Neural-network predictions for known or invented materials:

| formula | space group | theory | volume [Å³/atom] |
|---|---|---|---|
| ordered MgSiSb1.5P0.5 | No. 5 | ML-r²SCAN+rVV10 | 27.2 |
| Tl3OBr | P63/mmc | ML-r²SCAN+rVV10 | 27.3 |